Surrogate-model predictions

| Crystal | Space group | Case | Theory | Remark | Result |
|---|---|---|---|---|---|
| monoclinic HfO<sub>2</sub> | - | vacancy-mediated In diffusion on the Hf sublattice, -5 charge state | ML-predicted r²SCAN | - | migration barrier 2.44 eV |
| AlN | - | Ca–N complex (Ca<sub>Al</sub>–N<sub>i</sub>) | estimated HSE | shallow levels aren't counted | trap level E<sub>t</sub> − E<sub>v</sub> (+/0) 1.22 eV |
| 3C-SiC | - | vacancy-mediated As diffusion on the Si sublattice, -1 charge state | ML-estimated r²SCAN | - | migration barrier 3.91 eV |
| alpha-Al<sub>2</sub>O<sub>3</sub> | - | O–Sr complex (O<sub>Al</sub>–Sr<sub>Al</sub>) | ML-predicted HSE | shallow levels aren't counted | trap level E<sub>t</sub> − E<sub>v</sub> (+/0) 1.45 eV |
| β-Ga<sub>2</sub>O<sub>3</sub> | C2/m | Y–O complex (Y<sub>Ga</sub>–O<sub>i</sub>) | ML-HSE | shallow levels aren't counted | trap level E<sub>t</sub> − E<sub>v</sub> (+/0) 1.41 eV |
| GaN | - | Hf–Cr complex (Hf<sub>Ga</sub>–Cr<sub>i</sub>) | ML-predicted HSE | shallow levels aren't counted | trap level E<sub>t</sub> − E<sub>v</sub> (2+/+) 2.1 eV |
| AlAs | F-43m | I migration by the vacancy mechanism, zinc-blende, on As's site, paired with a vacancy of As, charge -1 | ML-estimated r²SCAN | - | migration barrier 3.02 eV |
| Si | - | Ag–Pd complex (Ag<sub>Si</sub>–Pd<sub>Si</sub>) | ML-HSE | - | complex binding energy (p-type limit, E<sub>F</sub> = E<sub>v</sub>, energy released on pairing) 1.34 eV |
| ZnO | - | Ni<sub>i</sub> migration, neutral | ML-r²SCAN | - | migration barrier 0.68 eV |
| m-ZrO<sub>2</sub> | - | Ga–Nb complex (Ga<sub>O</sub>–Nb<sub>Zr</sub>) | ML-estimated HSE | - | complex binding energy (Ga<sub>O</sub>′ + Nb<sub>Zr</sub><sup>•</sup> ⇌ (Ga<sub>O</sub>-Nb<sub>Zr</sub>)<sup>×</sup>, energy released on pairing) 1.15 eV |
| ordered Hf<sub>0.5</sub>Zr<sub>0.5</sub>O<sub>2</sub> | Pc | Re–Sc complex (Re<sub>Zr</sub>–Sc<sub>Hf</sub>), ordered alloy | estimated HSE | shallow levels aren't counted | trap level E<sub>t</sub> − E<sub>v</sub> (4−/5−) 5.56 eV |
| InP | - | Ru<sub>i</sub> migration, neutral | ML-predicted r²SCAN | - | migration barrier 0.93 eV |
| C | Fd-3m | Mg–Mn complex (Mg<sub>C</sub>–Mn<sub>i</sub>) | estimated HSE | - | complex binding energy (E<sub>F</sub> = E<sub>v</sub> + E<sub>g</sub>/2, energy released on pairing) 4.74 eV |
| alpha-quartz GeO<sub>2</sub> | - | Mg–Cl complex (Mg<sub>Ge</sub>–Cl<sub>i</sub>) | ML-predicted HSE | shallow levels aren't counted | trap level E<sub>t</sub> − E<sub>v</sub> (+/0) 1.89 eV |